# Estimates from a network trained on simulations for possibly hypothetical materials

Q: What does ML-r2SCAN with HSE06 band edges give for a Pm substitutional on vanadium (Pm_V) in columbite-type ZnV2O6 (remark: further charges may be stable; 4f levels left out)?
A: The transition level above valence band (+1/0) is 0.97 eV.

Task: estimate the ML-r2SCAN with HSE06 band edges result for an Al substitutional on Zn (Al_Zn) in KZn2(BO3)Cl2 (R32) (remark: further charges may be stable).
Answer: transition level above valence band (+1/0) 5.03 eV

Task: estimate the ML-DD-RSH-CAM result for interstitial H in ZnIn2O4 (Fd-3m) (remark: further charges may be stable).
Answer: transition level above valence band (+1/0) 4.16 eV

Task: estimate the ML-r2SCAN with HSE06 band edges result for a Zn substitutional on Li (Zn_Li) in half-Heusler LiAlGe (remark: further charges may be stable).
Answer: transition level above valence band (+1/0) 0.36 eV

Task: estimate the ML-HSE06 result for C on O's site in Cd3SiO5 (P4/nmm) (remark: further charges may be stable).
Answer: transition level above valence band (+1/0) 2.04 eV

Q: What does ML-r2SCAN+rVV10 with HSE06 band edges give for a C-on-F antisite (C_F) in C22H16F6N4O8S2U (P-1) (remark: further charges may be stable)?
A: The transition level above valence band (+1/0) is 0.95 eV.

Task: estimate the ML-HSE06 result for Mg on Cu's site in Cu2CdSiSeS3 (Cm) (remark: further charges may be stable).
Answer: transition level above valence band (+1/0) 2.06 eV

Q: What does ML-HSE06 give for a Zr substitutional on Bi (Zr_Bi) in mullite-type Bi2Al4O9 (remark: further charges may be stable)?
A: The transition level above valence band (+1/0) is 3.22 eV.

Q: What does ML-HSE06 give for a Nb substitutional on Hf (Nb_Hf) in Hf2ON2 (P1) (remark: further charges may be stable)?
A: The transition level above valence band (+1/0) is 2.66 eV.

Q: What does ML-r2SCAN with HSE06 band edges give for Nb on Ti's site in Sr2TiO4 (I4/mmm) (remark: further charges may be stable)?
A: The transition level above valence band (+1/0) is 3.48 eV.

Task: estimate the ML-HSE06 result for Co on Zn's site in ZnInGaO4 (R3m) (remark: further charges may be stable).
Answer: transition level above valence band (+1/0) 1.25 eV

Q: What does ML-r2SCAN with HSE06 band edges give for a N substitutional on O (N_O) in FrH2Cl3O9 (P1) (remark: further charges may be stable)?
A: The transition level above valence band (+1/0) is 1.64 eV.

Q: What does ML-r2SCAN with HSE06 band edges give for an O vacancy (V_O) in Sr4ZnO5 (P-1) (remark: further charges may be stable)?
A: The transition level above valence band (+1/0) is 3.16 eV.

Q: What does ML-HSE06 give for an Al substitutional on Mg (Al_Mg) in Ca2MgAs2 (Cmc2_1) (remark: further charges may be stable)?
A: The transition level above valence band (+1/0) is 1.89 eV.

Q: What does ML-r2SCAN with HSE06 band edges give for Ti vacancy in MnFe2TiO6 (R3) (remark: further charges may be stable)?
A: The transition level above valence band (+1/0) is 0.63 eV.

Q: What does ML-HSE06 give for Al on Zn's site in MgZn2Se3 (Cc) (remark: further charges may be stable)?
A: The transition level above valence band (+1/0) is 2.80 eV.